Surrogate-model predictions for real and hypothetical materials (not calculations)

## C₄H₁₂F₆Y₁₀Ti (P-1, #2)
ML-r2SCAN with spin–orbit coupling results
valence-band spin-splitting strength α_v: 0.000 eV Å

## NaIn(SO₃)₂ (Pnma, #62)
ML-r2SCAN with spin–orbit coupling results
valence-band spin-splitting strength α_v: 0.000 eV Å

## HoCoSbRhS₆ (P2₁/m, #11)
ML-r2SCAN with spin–orbit coupling results
valence-band spin-splitting strength α_v: 0.000 eV Å

## C₁₂H₁₄SnO₃Si (P-1, #2)
ML-r2SCAN with spin–orbit coupling results
valence-band spin-splitting strength α_v: 0.000 eV Å

## SrNiF₄ (P2₁/c, #14)
ML-r2SCAN with spin–orbit coupling results
valence-band spin-splitting strength α_v: 0.000 eV Å

## MnGe3H11C10O3 (P1)
ML-r2SCAN with spin–orbit coupling results
valence-band spin-splitting strength α_v: 0.089 eV Å

## MgSc₂S₄ (magnesium scandium sulfide) (Pnma, #62)
ML-r2SCAN with spin–orbit coupling results
valence-band spin-splitting strength α_v: 0.000 eV Å

## Rb₃Bi₅Cu₂Te₁₀ (Pnnm, #58)
ML-r2SCAN with spin–orbit coupling results
valence-band spin-splitting strength α_v: 0.000 eV Å

## Rb₂SrAs₂O₇ (I4/mmm, #139)
ML-r2SCAN with spin–orbit coupling results
valence-band spin-splitting strength α_v: 0.000 eV Å

## C6H3N3O2Se (P21/c)
ML-r2SCAN with spin–orbit coupling results
valence-band spin-splitting strength α_v: 0.000 eV Å

## Y₅As₂O₁₀Cl (C2/m, #12)
ML-r2SCAN with spin–orbit coupling results
valence-band spin-splitting strength α_v: 0.000 eV Å

## Ca₄P₂Te (Fd-3m, #227)
ML-r2SCAN with spin–orbit coupling results
valence-band spin-splitting strength α_v: 0.000 eV Å